Machine-learning estimates, not calculations

With ML-r²SCAN+rVV10, we obtain for Pm-3n V3Sn(100) on Fm-3m TiN(100) an interface separation energy of 2.79 J/m2. Calculations on rhombohedral arsenic(0001) on a cubic zinc sulfide (111)B substrate with ML-r²SCAN+rVV10 (remark: this method failed a lab check: work of separation) yield an interface separation energy of 0.48 J/m2. With ML-r²SCAN+rVV10, we obtain for D0a TaNi3(100) on a hexagonal ZrNi3(10-10) substrate an interface separation energy of 4.88 J/m2. With ML-r²SCAN+rVV10, we obtain for CrB-type nickel monoboride (110) on a trigonal Ni2In3(0001) substrate an interface separation energy of 2.81 J/m2. With ML-r²SCAN+rVV10, we obtain for Fm-3m CoSi2(110) on P-6m2 NbN(10-10) an interface separation energy of 2.56 J/m2. With ML-r²SCAN+rVV10, we obtain for cubic Co2MnSi(110) on an orthorhombic strontium pyroniobate (010) substrate (remark: this method failed a lab check: work of separation) an interface separation energy of 0.98 J/m2. Calculations on 1T-PdTe2(0001) on a monoclinic niobium triselenide (001) substrate with ML-r²SCAN+rVV10 yield an interface separation energy of 0.39 J/m2. Calculations on cubic LaPd3(100) on a hexagonal PtSn(10-10) substrate with ML-r²SCAN+rVV10 yield an interface separation energy of 2.82 J/m2. Calculations on rhombohedral RbSmO2(10-14) on a hexagonal cadmium selenide (11-20) substrate with ML-r²SCAN+rVV10 yield an interface separation energy of 0.6 J/m2. Calculations on P-62m Pd2Ge(11-21) on Pnna BiNbO4(010) with ML-r²SCAN+rVV10 (remark: this method failed a lab check: work of separation) yield an interface separation energy of 0.94 J/m2. With ML-r²SCAN+rVV10, we obtain for cubic gallium antimonide (111)A on a cubic strontium chloride (111) substrate an interface separation energy of 0.22 J/m2. Calculations on hexagonal silicon nitride (10-10) on a rhombohedral Ba3As2O8(0001) substrate with ML-r²SCAN+rVV10 yield an interface separation energy of 1.77 J/m2. With ML-r²SCAN+rVV10, we obtain for monoclinic tantalum pentoxide (100) on a tetragonal scandium phosphate (110) substrate an interface separation energy of 1.07 J/m2. Calculations on bcc radium(100) on an orthorhombic dicobalt silicide (100) substrate with ML-r²SCAN+rVV10 yield an interface separation energy of 1.91 J/m2. With ML-r²SCAN+rVV10, we obtain for P4/mbm Nb3B2(100) on P4/mmm MnPt(001) an interface separation energy of 4.59 J/m2. Calculations on B2 HoRh(100) on a rhombohedral lithium tantalate (11-20) substrate with ML-r²SCAN+rVV10 (remark: this method failed a lab check: work of separation) yield an interface separation energy of 2.06 J/m2.